{"compound": "ordered Fr₄Te₀.₅S₀.₅", "space_group": "Fm3̄m", "method": "ML-r²SCAN+rVV10", "density [g/cm³]": 5.0}
{"compound": "WClF₃", "space_group": "Imm2", "method": "ML-r²SCAN+rVV10", "density [g/cm³]": 5.3}